# Estimates from a network trained on simulations for possibly hypothetical materials (not calculations)

Compound & Method & Remark & Work of separation [J/m²] \\
\hline
SbTe2 in bilayer form & ML-r²SCAN+rVV10 & this method failed a lab check & 0.362 \\
IrS2 in bilayer form & ML-r²SCAN+rVV10 & this method failed a lab check & 0.558 \\